Surrogate-model predictions

When the Al_{B}–Ga_{B} pair in h-boron nitride in P6_3/mmc is calculated with ML-estimated HSE06 (remark: shallow levels aren't counted), the transition level ε(0/2-) measured down from the CBM is 0.8 eV.
We ran estimated HSE06 on the H_{Si}–Fe_{i} pair in 4H-silicon carbide (remark: shallow levels aren't counted) and found that its transition level ε(1+/0) measured down from the CBM is 2.39 eV.
We ran ML-predicted HSE06 on Re on Si's site next to Ta on Si's site in Si2N2O in Cmc21 (remark: shallow levels aren't counted) and found that its transition level ε(3+/2+) measured down from the CBM is 6.3 eV.
We ran ML-HSE06 on the Ca_{Hf}–Si_{O} pair in m-hafnium oxide (remark: shallow levels aren't counted) and found that its transition level ε(3-/4-) measured down from the CBM is 1.44 eV.
We ran estimated HSE06 on the F_{O}–Zr_{Mg} pair in magnesium oxide in Fm-3m (remark: shallow levels aren't counted) and found that its transition level ε(3+/2+) measured down from the CBM is 2.45 eV.
We ran ML-estimated HSE06 on Au on Si's site next to Zn on Si's site in diamond cubic Si in Fd-3m (remark: shallow levels aren't counted) and found that its transition level ε(1-/2-) measured down from the CBM is 0.03 eV.
When the Al_{In}–Mn_{i} pair in zinc-blende indium phosphide is calculated with ML-predicted HSE06 (remark: shallow levels aren't counted), the transition level ε(2+/1+) measured down from the CBM is 0.87 eV.
We ran ML-HSE06 on the Be_{Ti}–Re_{Ti} pair in rutile titanium dioxide (remark: shallow levels aren't counted) and found that its transition level ε(0/1-) measured down from the CBM is 0.74 eV.
When the Ge_{Al}–Mn_{Al} pair in alpha-alumina is calculated with estimated HSE06 (remark: shallow levels aren't counted), the transition level ε(0/2-) measured down from the CBM is 2.05 eV.
When the As_{O}–Re_{Sr} pair in tetragonal strontium titanate in I4/mcm is calculated with estimated HSE06 (remark: shallow levels aren't counted), the transition level ε(1+/0) measured down from the CBM is 0.73 eV.
We ran ML-predicted HSE06 on the C_{O}–Y_{La} pair in A-lanthanum oxide (remark: shallow levels aren't counted) and found that its transition level ε(4+/2+) measured down from the CBM is 2.4 eV.
When the Ge_{Zr}–Si_{Zr} pair in baddeleyite (zirconia) is calculated with ML-estimated HSE06 (remark: shallow levels aren't counted), the transition level ε(1+/0) measured down from the CBM is 4.4 eV.
When the Si_{Be}–Cu_{i} pair in wurtzite beryllium oxide in P6_3mc is calculated with ML-estimated HSE06 (remark: shallow levels aren't counted), the transition level ε(3+/1+) measured down from the CBM is 4.58 eV.
When the Y_{Ga}–Cr_{i} pair in zinc-blende gallium phosphide is calculated with ML-predicted HSE06 (remark: shallow levels aren't counted), the transition level ε(0/1-) measured down from the CBM is 0.01 eV.
We ran ML-estimated HSE06 on the Mn_{Ga}–K_{i} pair in monoclinic gallium oxide (remark: shallow levels aren't counted) and found that its transition level ε(1+/0) measured down from the CBM is 1.86 eV.
We ran ML-HSE06 on the Lu_{Al}–Zn_{Al} pair in wurtzite aluminum nitride in P6_3mc (remark: shallow levels aren't counted) and found that its transition level ε(1+/0) measured down from the CBM is 5.44 eV.